Predictions of a model fitted to DFT for real and hypothetical materials.

formula & space group & system & method & remark & result \\
\hline
tetragonal Na4SiS4 & P-42_1c & v_Na× defect, Na-rich growth conditions & ML-r2SCAN & - & defect formation enthalpy ΔHf 3.20 eV \\
KCl (100) (Fm-3m)/Sr2In2O5 (100) (Ima2) & - & - & ML-r²SCAN+rVV10 with HSE06 band edges & - & Ev(KCl) - Ev(Sr2In2O5) -3.00 eV \\
orthorhombic Na2CuSb & Cmcm & - & ML-HSE06 & - & high-frequency dielectric constant 9.5 \\
SrZn2As2 (0001) (P-3m1)/SiO2 (10-10) (P3_221) stack, fit 3 & - & - & ML-r²SCAN+rVV10 & this method failed a lab check & ideal work of separation 1.53 J/m² \\
Na4W5S20 & P1 & (-111) surface & an ML model of the study of adsorption in HSE06 (starting from r²SCAN's structures) & - & DFT-HSE06 adsorption energy of atomic oxygen 1.50 eV \\
rhombohedral Li2Be3B & R-3m & - & ML-r2SCAN & - & elastic shear modulus 65 GPa \\
amorphous Ca0.15As0.08Te0.77 & - & - & ML-r²SCAN+rVV10 & a learned potential made the glass & energy of formation from the elements -0.18 eV/atom \\
cubic Zr4Co7Ge6 & Im-3m & - & ML-r2SCAN & - & orientation-averaged linear expansion coefficient α(300 K) 10.2 ppm/°C \\